Estimates for ideal, clean interfaces

| Formula | Theory | Remark | Work of separation [J/m²] |
|---|---|---|---|
| MoN(10$\bar{1}$0)/Ba$_{2}$ZnO$_{3}$(001) interface | surrogate r²SCAN+rVV10 | this method failed a lab check: work of separation | 1.82 |
| Hf(10$\bar{1}$0)/hexagonal CuAlO$_{2}$(11$\bar{2}$0) interface | surrogate r²SCAN+rVV10 | this method failed a lab check: work of separation | 2.8 |
| film of TiAl(101) on GeO$_{2}$(110) (rutile structure) | surrogate r²SCAN+rVV10 | this method failed a lab check: a work of adhesion's change between two substrates | 2.21 |
| Pt(100)/tetragonal YSi$_{2}$(103) interface | surrogate r²SCAN+rVV10 | - | 4.97 |
| ErAs(100)/Tc(10$\bar{1}$0) interface | surrogate r²SCAN+rVV10 | - | 2.69 |
| Imma BaAg2(011) on Imm2 Cu2SnTe3(121) | surrogate r²SCAN+rVV10 | - | 1.46 |
| KPrTe$_{2}$(10$\bar{1}$4)/Li$_{3}$Sb(110) interface | surrogate r²SCAN+rVV10 | - | 0.61 |
| VN(100)/CuAu(001) interface | surrogate r²SCAN+rVV10 | - | 2.75 |